- InCu6Si4Pt9 (space group I4/mmm): ML-DFT-r2SCAN colour parameter L* 78.4
- ScFrPb₂ (space group P3̄): ML-DFT-r2SCAN colour parameter L* 75.0
- Sr₂PdAuAl₄ (space group Amm2): ML-DFT-r2SCAN colour parameter L* 73.0
- La₆Nb₂P₃Se (space group C2/m): ML-r2SCAN+rVV10 colour parameter L* 68.7
- NiAs (space group P2₁/c): ML-DFT-r2SCAN colour parameter L* 79.9
- Ba2Au4GaSi3 (space group P-4m2): ML-DFT-r2SCAN colour parameter L* 78.2
- Mn₃IrN (space group Pm3̄m): ML-DFT-r2SCAN colour parameter L* 78.3
- ScHfCoCu (space group F4̄3m): ML-DFT-r2SCAN colour parameter L* 72.5
- Pd₆Ag₅Te (space group Immm): ML-DFT-r2SCAN colour parameter L* 80.3
- MoCo₂InC (space group P4/mmm): ML-DFT-r2SCAN colour parameter L* 76.2
- Y₂TcAg (space group Immm): ML-DFT-r2SCAN colour parameter L* 77.1
- Ca2Pd3Sb2 (space group C2/m): ML-DFT-r2SCAN colour parameter L* 72.9
- Ba₄Ta₂In₃Cu₃W₂ (space group R32): ML-DFT-r2SCAN colour parameter L* 75.5
- BaZnRh2Ga2 (space group P-3m1): ML-DFT-r2SCAN colour parameter L* 78.7
- ZrMnNiAl₅ (space group I4mm): ML-DFT-r2SCAN colour parameter L* 77.9
- Ba₃Mg₇Ge₄ (space group C2/m): ML-DFT-r2SCAN colour parameter L* 76.4